Surrogate-model predictions

When the 1NN complex of the Br_O substitutional defect with the S-on-O substitution in β-Ga2O3 is calculated with ML-HSE06 (remark: shallow levels aren't counted), the transition level above valence band (+5/+3) is 0.93 eV.
We ran ML-estimated HSE06 on a complex of the Mo-on-Hf substitution and a single C interstitial at nearest-neighbour separation in monoclinic HfO2 (remark: shallow levels aren't counted) and found that its thermodynamic +1/0 level above the valence band is 3.11 eV.
We ran ML-estimated HSE06 on Ca at a site normally held by Al and substitutional Si on the O site on neighbouring sites in α-Al2O3 (R-3c) (remark: shallow levels aren't counted) and found that its ε(-2/-3) above the valence band maximum is 5.54 eV.
We ran ML-predicted HSE06 on a La atom occupying a Si site beside a Fe_Si substitution in hafnon, HfSiO4 (remark: shallow levels aren't counted) and found that its ε(-2/-3) above the valence band maximum is 5.06 eV.
We ran estimated HSE06 on the first-neighbour pair formed by C occupying one O site and Ta occupying one Ti site in rutile TiO2 (remark: shallow levels aren't counted) and found that its position of the +5/-1 level above the VBM is 2.53 eV.
We ran ML-HSE06 on the first-neighbour pair formed by Re substituting for Zr and an empty Zr lattice site in monoclinic ZrO2 (remark: shallow levels aren't counted) and found that its thermodynamic charge transition level (+2/-1) from the valence band is 1.33 eV.
We ran ML-HSE06 on the 1NN complex of the Be_Si substitutional defect with O at a site normally held by C in 3C-SiC (remark: shallow levels aren't counted) and found that its transition level above valence band (+1/0) is 0.04 eV.
We ran ML-HSE06 on substitutional Mo on the Ga site and the K_Ga substitutional defect side by side in wurtzite GaN (P63mc) (remark: shallow levels aren't counted) and found that its thermodynamic +3/+2 level above the valence band is 0.06 eV.
When the Ba_Cu-Sn_Cu complex in cuprite Cu2O is calculated with ML-predicted HSE06 (remark: shallow levels aren't counted), the location of ε(+1/0) above the valence band edge is 1.34 eV.
We ran ML-estimated HSE06 on the B_Ga-Mo_Ga complex in zinc-blende GaAs (F-43m) (remark: shallow levels aren't counted) and found that its thermodynamic charge transition level (+2/+1) from the valence band is 0.18 eV.
When the Fe_i defect directly beside As substituting for Si in α-quartz SiO2 is calculated with ML-HSE06 (remark: shallow levels aren't counted), the ε(0/-1) above the valence band maximum is 5.84 eV.